| compound | symmetry | functional | remark | highest zone-center phonon frequency [cm⁻¹] |
|---|---|---|---|---|
| Li2BiAuO6 | Pccn, orthorhombic | ML-r2SCAN | without LO-TO splitting | 717 |
| Sn(VO4)(OH) | P-1, triclinic | ML-r²SCANh | without LO-TO splitting | 3729 |
| Sr2MgBe3Se6 | I-42d, tetragonal | ML-r²SCANh | without LO-TO splitting | 538 |
| Nd(HF)(NF4)2F | P2_1/m, monoclinic | ML-r2SCAN | without LO-TO splitting | 3628 |
| BiMoO4 | C2/c, monoclinic | ML-r2SCAN | without LO-TO splitting | 786 |
| CaSb2F12 | P-1 | ML-r2SCAN | without LO-TO splitting | 682 |
| Mn5Ta | Im-3m, cubic | ML-r2SCAN | without LO-TO splitting | 280 |
| InNbO3 | R-3, rhombohedral | ML-r²SCAN+rVV10 | without LO-TO splitting | 756 |
| Er3V2Ga4Bi3O17 | P-1, triclinic | ML-r²SCAN+U | without LO-TO splitting | 710 |
| CrHfAsO6 | P-31c, trigonal | ML-r²SCAN+U | without LO-TO splitting | 763 |
| Ga2(SeO3)2(SeO4) | P2_1/c, monoclinic | ML-r²SCANh | without LO-TO splitting | 959 |
| Sc4OsCl4 | C2/c, monoclinic | ML-r2SCAN | without LO-TO splitting | 324 |
| Zn2O(SeO4) | C2/m | ML-r²SCAN+U | without LO-TO splitting | 932 |
| W3MoSe2S6 | P3m1 | ML-r²SCAN+rVV10 | without LO-TO splitting | 458 |
| CdAlAsSe | Pmm2 | ML-r²SCAN+rVV10 | without LO-TO splitting | 378 |
| AgF4 | P2_1/c, monoclinic | ML-r²SCAN+U+rVV10 | without LO-TO splitting | 646 |
| Li3Dy3MoW2O15 | Ia-3d, cubic | ML-r2SCAN | without LO-TO splitting | 922 |
| MgBiSbO6 | P-31c, trigonal | ML-r2SCAN | without LO-TO splitting | 654 |
| Na3Sn3Zr6O16 | P2_1, monoclinic | ML-r²SCAN+U | without LO-TO splitting | 749 |
| Sr3Fe4NiO12 | P-1, triclinic | ML-r2SCAN | without LO-TO splitting | 645 |
| MnCo20Al2B6 | F-43m, cubic | ML-r2SCAN | without LO-TO splitting | 584 |
| Ge4OS3 | I-42m, tetragonal | ML-r2SCAN | without LO-TO splitting | 492 |
| CuMoO4 | P4_2/m, tetragonal | ML-r²SCAN+U | without LO-TO splitting | 941 |
| Sr2CoO3 | Pca2_1, orthorhombic | ML-r²SCAN+U | without LO-TO splitting | 590 |
| Ca8YCr7F40 | P-1 | ML-r²SCAN+U | without LO-TO splitting | 628 |
| Zr3Pd3As4 | I-43d, cubic | ML-r2SCAN | without LO-TO splitting | 248 |
| Th2N2Po | I4/mmm, tetragonal | ML-r²SCANh | without LO-TO splitting | 551 |
| CaP4Te5 | Immm | ML-r²SCAN+rVV10 | without LO-TO splitting | 370 |
| Li3Zn4NbSe4S4 | P-4 | ML-r²SCAN+rVV10 | without LO-TO splitting | 424 |
| BeTa2N4 | Cmcm, orthorhombic | ML-r2SCAN | without LO-TO splitting | 948 |
| Ti3CoC2 | P6_3/mmc, hexagonal | ML-r2SCAN | without LO-TO splitting | 667 |
| NaTa2TlO6 | C2/m, monoclinic | ML-r2SCAN | without LO-TO splitting | 898 |